Estimates for ideal, clean interfaces

* cubic GeTe(111) covered by tetragonal Ta2Si(112): surrogate r2SCAN+rVV10 (remark: this method failed a lab check: work of separation) ideal work of separation 2.54 J m⁻²